Estimates from a network trained on simulations (not first-principles results)

## amorphous Si-B-Al-O-N (cation ratio Si:B:Al = 73:20:7, N/(N+O) = 0.72)
ML-DFT (r2SCAN) results
remark: a learned potential made the glass
ε(0): 7.06

## In0.3125Al0.6875P/In0.4375Ga0.5625As0.5625P0.4375 on In0.1875Ga0.8125As(110)
ML-HSE06 + SOC results
remark: this method failed a lab check
conduction band offset ΔEc (positive if lower in In0.3125Al0.6875P): -0.24 eV

## Al0.25Ga0.75As0.0625Sb0.9375/GaSb grown on InP(001)
ML-HSE06 + SOC results
remark: this method failed a lab check
conduction band offset ΔEc (positive if lower in Al0.25Ga0.75As0.0625Sb0.9375): -0.05 eV

## amorphous Al-Si-O-N (cation ratio Al:Si = 55:45, N/(N+O) = 0.39)
ML-DFT (r2SCAN) results
remark: a learned potential made the glass
formation energy per atom (ΔEf): -2.23 eV atom⁻¹

## triclinic Ag2W2O7 (P-1, #2), H_i defect
ML-hybrid DFT (HSE06) results
remark: further charges may be stable
E(+/0) - E_VBM: 2.35 eV

## a-HfO2 covered by crystalline RuNbN2, with 2 O/nm² at the interface
ML-DFT (r2SCAN) results
remark: a learned potential made the glass; this method failed a lab check
effective metal work function: 4.63 eV

## single-layer α-In2Se3 (tetrahedral In down) on a Sn(101) electrode
ML-r2SCAN+rVV10 results
Wad (unrelaxed): 0.28 J/m²

## amorphous In–Sb–Se (9 at.% In, 21 at.% Sb and 70 at.% Se)
ML-r2SCAN+rVV10 results
remark: a learned potential made the glass
formation energy per atom (E_form): -0.19 eV atom⁻¹

## rhombohedral La4Sb3F3 (R-3m, #166)
ML-hybrid DFT (HSE06) results
predicted band gap Eg: 0.42 eV

## TeO3 (P4/ncc), (102) surface, from the bulk band edges
ML-DFT (r2SCAN) results
VBM depth below vacuum: 9.27 eV

## Ca2NiBi4Pd4Pb3 (F-43m), Ni and Pd on each other's sites, charge: 0
ML-r2SCAN+rVV10 results
close anti-site pair energy: 0.13 eV

## ζ-Fe2N-type W2C(101) contact on cubic C(100)
ML-r2SCAN+rVV10 with HSE06 band edges results
remark: this method failed a lab check
n-type Schottky barrier: 4.24 eV